We used a machine-learned model to estimate what the named method would give for every value below; these are not calculations or measurements. Some random noise has been added.

The neutral-interstitial binding energy for Ge containing the Ti_i defect attached to a complex of one vacancy and three N on adjoining lattice sites, according to ML-hybrid DFT (HSE06), is 4.0 eV.
For a single silver interstitial bound to a cluster of four Al substituted next to a vacancy in silicon, the incremental binding energy (separate cluster and interstitial minus the combined complex, all neutral) at the ML-hybrid DFT (HSE06) level of theory is 2.4 eV.
Result for antimony on a host lattice site at the SiGe(001) face beneath a layer of a-Ti$_{0.8}$Si$_{0.2}$O$_2$ (remark: an idealized interface; a learned potential made the glass), ML-DFT (r2SCAN) level, solute segregation energy (energy with the dopant at its preferred interface site less that with it in the semiconductor): about -0.5 eV.
Within the ML-DFT (r2SCAN) approximation, the interfacial dopant segregation energy for gallium occupying one Ge site placed at the LaS-on-Ge(001) interface (remark: an idealized interface) takes the value about 0.2 eV.
If ML-DFT (r2SCAN) is used for bismuth on a host lattice site at the interface of Ge(110) with an overlayer of Ni$_2$Ge (Co2Si type) (remark: an idealized interface), the resulting dopant segregation energy (positive if the dopant prefers the semiconductor interior to every interface site) is -1.1 eV.
The ML-DFT (r2SCAN) value of the separation energy per unit area (after relaxation, impurity kept on the side that minimizes the energy) for the NiAl(110)/CoSi$_2$(110) interface after the addition of 6.7e14 carbon atoms per square centimetre (remark: not checked against measurements) is 2.1 J m⁻².
With the ML-DFT (r2SCAN) functional, the segregation energy for one lithium atom in an interstitial position at the interface that Ge(001) forms with Er$_5$Si$_3$ (Mn5Si3 type) (remark: an idealized interface) works out to -1.47 eV.
The short answer is that the ML-hybrid DFT (HSE06) binding energy (positive if they attract) (between neutral defects) for the (Sb_N + Co_B) complex in c-BN is about 2.97 eV.
The ML-DFT (r2SCAN) prediction for the segregation energy per atom (most stable interface position minus a position inside the semiconductor) of the oxygen interstitial at the buried interface of Zr$_3$Cu$_4$Si$_2$ (relaxed from COD 1539121)-covered Si(110) (remark: an idealized interface) is -1.3 eV.
